# Approximate values from a learned model for real and hypothetical materials (not calculations)

C20H22Cl2CuN2O2 [P-1, No. 2] / ML-r2SCAN+rVV10 / CBM effective mass: 21.2 m₀
Gd3FeZnS7 [P1, No. 1] / ML-r2SCAN / CBM effective mass: 11.7 m₀
C4H6N8O4 [Fdd2, No. 43] / ML-r2SCAN+rVV10 / CBM effective mass: 11.3 m₀
C15H14FAsO2 [C2, No. 5] / ML-r2SCAN+rVV10 / CBM effective mass: 5.5 m₀
Na3Sc2RhO6 [P6322, No. 182] / ML-r2SCAN / CBM effective mass: 5.0 m₀
MnAlO(PO4) [P21/c, No. 14] / ML-r2SCAN+U / CBM effective mass: 0.51 m₀
BaCu2O3 [I41/amd, No. 141] / ML-r2SCAN / CBM effective mass: 2.57 m₀
AgCuAl2Se4 [I-4, No. 82] / ML-r2SCAN+rVV10 / CBM effective mass: 0.171 m₀
DyO(NO3) [Aem2] / ML-r2SCAN / CBM effective mass: 3.8 m₀
Cs5IF4 [C2/m, No. 12] / ML-r2SCAN+rVV10 / CBM effective mass: 0.44 m₀
Si12H6F4 [P1, No. 1] / ML-r2SCAN+rVV10 / CBM effective mass: 0.58 m₀
Y11ThTa3TcO28 [P2] / ML-r2SCAN / CBM effective mass: 16.6 m₀
Y7AlW8O32 [P1] / ML-r2SCAN+U / CBM effective mass: 5.7 m₀
Na7TlCl8 [P43212, No. 96] / ML-r2SCAN+rVV10 / CBM effective mass: 1.17 m₀
Ca3Y2NpN6 [C2/m] / ML-r2SCAN / CBM effective mass: 1.62 m₀
Ce(OH)2Cl [Pna21, No. 33] / ML-r2SCAN+U / CBM effective mass: 26.3 m₀